Estimates for ideal, clean interfaces

## YGe3 (010) on top of calcium selenide (100)
ML-estimated r2SCAN+rVV10 results
remark: this method failed a lab check: work of separation
work of interfacial separation: 0.69 J/m2

## PtCoO2 (11-20) on top of dihafnium silicide (001)
ML-estimated r2SCAN+rVV10 results
work of interfacial separation: 4.87 J/m2

## R3m MoS2(0001) on Fd-3m C(111)
ML-estimated r2SCAN+rVV10 results
work of interfacial separation: 0.9 J/m2

## chromium (110) on top of silver sulfate (011)
ML-estimated r2SCAN+rVV10 results
remark: this method failed a lab check: work of separation
work of interfacial separation: 2 J/m2

## Fm-3m Pd(110) on Pm-3m TaIr3(100)
ML-estimated r2SCAN+rVV10 results
work of interfacial separation: 5.05 J/m2

## PtSn (10-10) on top of tantalum digermanide (10-10)
ML-estimated r2SCAN+rVV10 results
work of interfacial separation: 2.06 J/m2

## calcium fluoride (111) on top of rubidium trisulfide (110)
ML-estimated r2SCAN+rVV10 results
work of interfacial separation: 0.29 J/m2

## tin (101) on top of palladium monogermanide (111)
ML-estimated r2SCAN+rVV10 results
work of interfacial separation: 1.93 J/m2

## Ti2AlN (10-10) on top of titanium (10-10)
ML-estimated r2SCAN+rVV10 results
work of interfacial separation: 3.07 J/m2

## I4/mmm MoSi2(101) on R-3m LiRhO2(10-14)
ML-estimated r2SCAN+rVV10 results
remark: this method failed a lab check: work of separation
work of interfacial separation: 2.64 J/m2

## tantalum (111) on top of Zr2Ni (110)
ML-estimated r2SCAN+rVV10 results
work of interfacial separation: 4 J/m2

## yttrium tantalate (001) on top of magnesium sulfide (100)
ML-estimated r2SCAN+rVV10 results
work of interfacial separation: 1.51 J/m2

## chromium aluminum carbide (0001) on top of ScPd3 (111)
ML-estimated r2SCAN+rVV10 results
work of interfacial separation: 4.56 J/m2

## film of iridium (001) on Sn-terminated zirconium tin carbide (0001)
ML-estimated r2SCAN+rVV10 results
remark: this method has passed no lab check, and failed one on pairs that react
work of separation (WoS): 4.34 J/m2

## rhodium (110) on top of AuZn (100)
ML-estimated r2SCAN+rVV10 results
work of interfacial separation: 4.34 J/m2

## V3S (110) on top of trivanadium silicide (100)
ML-estimated r2SCAN+rVV10 results
work of interfacial separation: 3.9 J/m2

## chromium tetraboride (101) on top of Zr3Ge (100)
ML-estimated r2SCAN+rVV10 results
work of interfacial separation: 3.78 J/m2

## F-43m CdSe(100) on Fm-3m Mg2Ge(110)
ML-estimated r2SCAN+rVV10 results
work of interfacial separation: 0.91 J/m2

## Ti2AlN (0001) on top of KErTe2 (10-11)
ML-estimated r2SCAN+rVV10 results
remark: this method failed a lab check: work of separation
work of interfacial separation: 1.43 J/m2

## VNi3 (001) on top of tantalum disulfide (0001)
ML-estimated r2SCAN+rVV10 results
work of interfacial separation: 2.41 J/m2

## titanium monosilicide (001) on top of potassium triselenide (110)
ML-estimated r2SCAN+rVV10 results
remark: this method failed a lab check: work of separation
work of interfacial separation: 1.39 J/m2

## Zr2InN (0001) on top of YPd3 (111)
ML-estimated r2SCAN+rVV10 results
work of interfacial separation: 3.72 J/m2

## Fm-3m YH2(111) on P63/mmc Cr2AlC(0001)
ML-estimated r2SCAN+rVV10 results
work of interfacial separation: 2.61 J/m2

## Fm-3m SnTe(110) on R-3m RbTbS2(10-14)
ML-estimated r2SCAN+rVV10 results
work of interfacial separation: 0.4 J/m2

## Pm-3m PrHg(110) on Im-3m K(110)
ML-estimated r2SCAN+rVV10 results
work of interfacial separation: 0.68 J/m2

## Li(110) on PdCoO2(01−11) (delafossite structure)
ML-estimated r2SCAN+rVV10 results
remark: this method has passed no lab check, and failed one on pairs that react
work of separation (WoS): 3.51 J/m2

## indium tantalate (010) on top of tantalum pentoxide (111)
ML-estimated r2SCAN+rVV10 results
work of interfacial separation: 1.84 J/m2

## LaNi2 (111) on top of TiGa3 (001)
ML-estimated r2SCAN+rVV10 results
work of interfacial separation: 2.36 J/m2

## Os(0001) on LaB6(111) (calcium hexaboride structure)
ML-estimated r2SCAN+rVV10 results
remark: this method has passed no lab check, and failed one on pairs that react
work of separation (WoS): 3.18 J/m2

## LuIr2 (111) on top of vanadium aluminum carbide (0001)
ML-estimated r2SCAN+rVV10 results
work of interfacial separation: 5.38 J/m2

## Pm-3m LaZn(100) on P4/nmm LaCuOSe(100)
ML-estimated r2SCAN+rVV10 results
remark: this method failed a lab check: work of separation
work of interfacial separation: 1.86 J/m2

## niobium diselenide (0001) on top of Te4O9 (0001)
ML-estimated r2SCAN+rVV10 results
remark: this method failed a lab check: work of separation
work of interfacial separation: 0.29 J/m2